About these data: all values are estimated by a machine-learned model of the named method and are neither calculated nor measured. Some random noise has been added.

The entry for beryllium at a site normally held by Si placed at the Rh-on-Si(111) interface (remark: an idealized interface) records the ML-predicted r2SCAN bulk-to-interface segregation energy as -1.9 eV.
For the sodium interstitial at the plane of contact between ZrRh3 and Si(001) (remark: an idealized interface), the bulk-to-interface transfer energy (dopant energy at the best interface site minus that in the semiconductor) at the ML-predicted r2SCAN level of theory is -2.07 eV.
Using ML-predicted r2SCAN, we find that the interface segregation energy for a single nickel interstitial where V3Sn meets Si(111) (remark: an idealized interface) is -1.7 eV.
ML-predicted r2SCAN puts the energy of segregation (dopant at the optimal interface site minus dopant in the semiconductor) for an extra boron atom between lattice sites at the interface of C49-TiSi2 on Ge(001) (remark: an idealized interface) at -2.85 eV.
System: the La/Si(001) interface with an interstitial hafnium atom (remark: an idealized interface); functional: ML-predicted r2SCAN; bulk-to-interface transfer energy (dopant energy at the best interface site minus that in the semiconductor): about -1.9 eV.
Q: What is the ML-predicted r2SCAN minimum segregation energy (interface minus semiconductor interior, at the most favourable site) for the Ni3Ge/Si(001) interface with an interstitial sodium atom (remark: an idealized interface)? A: -2.30 eV.
For indium on a host lattice site at the interface between Ni (fcc) and SiGe(110) (remark: an idealized interface), we find the ML-predicted r2SCAN best-site segregation energy to be about -0.8 eV.
[ML-predicted r2SCAN] The dopant segregation energy (best interface site relative to the semiconductor interior, negative if the interface is preferred) for a single gallium atom replacing Si where Ni5Ga3 meets Si(001) (remark: an idealized interface) is -0.48 eV.
For the scandium interstitial at the plane of contact between Na and Si(001) (remark: an idealized interface), we find the ML-predicted r2SCAN interface segregation energy (lowest-energy interface site minus semiconductor bulk site) to be -1.51 eV.
For reference, the ML-predicted r2SCAN segregation energy (minimum dopant energy over interface sites minus its energy within the semiconductor) for an interface between ScAs (rock salt) and Si(001) containing the Na_i defect (remark: an idealized interface) is about -1.49 eV.
In ML-predicted r2SCAN, the interface segregation energy (referenced to the dopant inside the semiconductor, negative if the best interface site attracts it) associated with the Zr_i defect at the junction of ScGa2 and SiGe(001) (remark: an idealized interface) is -1.8 eV.
With ML-predicted r2SCAN, the bulk-to-interface segregation energy for the N_Si substitutional defect at the plane of contact between Rh2Ge and Si(001) (remark: an idealized interface) is -1.5 eV.
We report the ML-predicted r2SCAN segregation energy (best interface site versus semiconductor bulk, negative values favour pile-up) for tin at a site normally held by Ge at the interface of Ge(110) with an overlayer of YSi (remark: an idealized interface) as -0.24 eV.
The segregation energy per dopant atom obtained with ML-predicted r2SCAN for one scandium atom in an interstitial position at the Si(001) face beneath a layer of Sb (arsenic type) (remark: an idealized interface) is -2.0 eV.
Evaluating the segregation energy for a single iron interstitial at the TiSi (FeB type)/SiGe(110) interface (remark: an idealized interface) with ML-predicted r2SCAN gives -3.4 eV.
Method: ML-predicted r2SCAN; property: segregation energy (energy change on moving the dopant from inside the semiconductor to its most stable interface site); structure: the amorphous Ge0.1Si0.9O2/Si(001) heterointerface hosting an interstitial silver atom (remark: an idealized interface; a learned potential made the glass); value: -2.7 eV.
According to ML-predicted r2SCAN, the segregation energy per atom (most stable interface position minus a position inside the semiconductor) for sulfur at an interstitial site at the junction of HfGe (FeB type) and Si(001) (remark: an idealized interface) equals -2.6 eV.
With ML-predicted r2SCAN, the dopant segregation energy for tin at a site normally held by Si in the interfacial region of ReSi/SiGe(001) (remark: an idealized interface) is -0.44 eV.
